Estimated by a model fitted to DFT

TbZn(100) (Pm-3m)/TaSi₂(10-10) (P6₄22) interface | ML-predicted r2SCAN+rVV10 | work of separation: 3.5 J/m²
Pm-3m RuAl(100) on P6/mmm BaAg5(0001) | ML-predicted r2SCAN+rVV10 | work of separation: 3 J/m²
Al₃Sc(111)/Ta-terminated TaN(0001) (ε-TaN type) interface | ML-predicted r2SCAN+rVV10 (remark: this method has passed no lab check, and failed one on pairs that react) | work of separation: 4.4 J/m²
Mo₂C(010) (Pbcn)/LaMg₃(111) (Fm-3m) interface | ML-predicted r2SCAN+rVV10 | work of separation: 3.7 J/m²
Pd₃Te₂(110) (Cmcm)/ZnO(10-10) (P6₃mc) interface | ML-predicted r2SCAN+rVV10 (remark: this method failed a lab check: work of separation) | work of separation: 1 J/m²
Pd₂Si(11-21) (P-62m)/MoS₂(0001) (R3m) interface | ML-predicted r2SCAN+rVV10 (remark: this method failed a lab check: work of separation) | work of separation: 0.7 J/m²
R-3m BaGeF6(11-20) on I4/mmm CaO2(001) | ML-predicted r2SCAN+rVV10 | work of separation: 0.5 J/m²
CsCl(110) (Pm-3m)/KMgH₃(100) (Pm-3m) interface | ML-predicted r2SCAN+rVV10 | work of separation: 0.2 J/m²
GaGeTe(0001) (R-3m)/CaO(100) (Fm-3m) interface | ML-predicted r2SCAN+rVV10 | work of separation: 0.3 J/m²
ZnS(110) (F-43m)/Mg₂Sn(111) (Fm-3m) interface | ML-predicted r2SCAN+rVV10 | work of separation: 0.5 J/m²
Mo₃Ga(111) (Pm-3n)/LaOF(101) (P4/nmm) interface | ML-predicted r2SCAN+rVV10 (remark: this method failed a lab check: work of separation) | work of separation: 2 J/m²
Fm-3m PaN(111) on P-4m2 AlInAs2(100) [zincblende (110)] | ML-predicted r2SCAN+rVV10 (remark: this method failed a lab check: work of separation) | work of separation: 2.3 J/m²
NbN(10-10) (P-6m2)/SrZn₂As₂(0001) (P-3m1) interface | ML-predicted r2SCAN+rVV10 (remark: this method failed a lab check: work of separation) | work of separation: 0.8 J/m²
ZrPtGe(100) (Pnma)/NdCd(100) (Pm-3m) interface | ML-predicted r2SCAN+rVV10 | work of separation: 3.6 J/m²
CoPt(100) (P4/mmm)/HfZrO₄(001) (P-1) [baddeleyite (001)] interface | ML-predicted r2SCAN+rVV10 (remark: this method failed a lab check: work of separation) | work of separation: 2 J/m²
CaMoO₄(001) (I4₁/a)/KI(100) (Fm-3m) interface | ML-predicted r2SCAN+rVV10 | work of separation: 0.4 J/m²
Ni(100) (Fm-3m)/NbN(100) (Fm-3m) interface | ML-predicted r2SCAN+rVV10 | work of separation: 2.9 J/m²
Fm-3m Pt(110) on Cmcm TaB(010) | ML-predicted r2SCAN+rVV10 | work of separation: 6 J/m²
MgF₂(101) (P4₂/mnm)/CaTe(100) (Fm-3m) interface | ML-predicted r2SCAN+rVV10 | work of separation: 0.8 J/m²
RbLaS₂(10-14) (R-3m)/Sc₂Te₃(001) (Fddd) interface | ML-predicted r2SCAN+rVV10 | work of separation: 0.5 J/m²
P63/m Si3N4(10-10) on P-3m1 MgBe2N2(0001) | ML-predicted r2SCAN+rVV10 | work of separation: 2.7 J/m²
Lu(10-11) (P6₃/mmc)/VB₂(10-12) (P6/mmm) interface | ML-predicted r2SCAN+rVV10 | work of separation: 4.6 J/m²
Nb₃Al₂C(110) (P4₁32)/SmRh(110) (Pm-3m) interface | ML-predicted r2SCAN+rVV10 | work of separation: 3.2 J/m²
Pm-3m Pd3Sn(111) on P63/mmc ScAl3C3(0001) | ML-predicted r2SCAN+rVV10 (remark: this method failed a lab check: work of separation) | work of separation: 1.9 J/m²